## Ca2N3 (Pnma), N migration by the interstitial mechanism, path: the easiest
ML-r2SCAN on a learned potential's paths results
migration barrier: 0.75 eV

## amorphous SiCN (atomic ratio Si:C:N = 86:7:7, ρ = 2.343 g/cm³)
ML-r2SCAN+rVV10 results
remark: a learned potential made the glass
formation energy: 0.16 eV/atom

## Tm3BS6 (Cmc21), (021)-oriented surface
ML-r²SCAN results
surface energy: 0.56 J/m2

## zirconium silicide (Zr5Si2) (C2/c), (311)-oriented surface
ML-r2SCAN+rVV10 results
surface energy: 2.10 J/m2

## amorphous La-Si-O-N (cation ratio La:Si = 55:45, N/(N+O) = 0.21)
an ML model of a learned potential results
density: 4.98 g/cm³

## tungsten (110)/gallium phosphate (01−12) stack
ML-r2SCAN+rVV10 with HSE06 band edges results
electron barrier: 2.50 eV

## cesium copper fluoride (Cs2CuF4) (P21/c), (010)-oriented surface
ML-r2SCAN+U+rVV10 results
surface energy: 0.33 J/m2

## ScSiAgTe3O (P63/mmc)
ML-r2SCAN+rVV10 results
bulk modulus: 44.3 GPa

## calcium bismuth oxide (CaBi3O7) (Pnma)
ML-r2SCAN+rVV10 results
predicted band gap: 0.00 eV

## InGaAs2 channel with an Al0.7Nb0.3O1.8 dielectric
ML-r2SCAN with hybrid band edges results
remark: a learned potential made the glass; this method failed a lab check
electron barrier: 2.24 eV

## SrTi4(AsO4)6 (R-3)
ML-r²SCAN results
static permittivity: 18.3

## potassium protactinium neptunium sulfide (K2PaNp2S6) (C2/m)
ML-HSE06 results
predicted band gap: 1.67 eV

## amorphous Ta68Si28Hf4 oxide
ML-r2SCAN with HSE06's shift results
remark: a learned potential made the glass; this method failed a lab check
predicted Tauc gap: 4.88 eV

## silver indium aluminum selenide (Ag3In2AlSe6) (C2)
ML-r2SCAN and r2SCAN+rVV10 results
static permittivity: 10.2

## GaSb/GaAs on InP(001)
ML-HSE06 + SOC results
remark: this method failed a lab check
hole barrier from the first layer into the second: 0.67 eV

## K3NaZn2F9 (P-3m1)
ML-HSE06 results
predicted band gap: 0.00 eV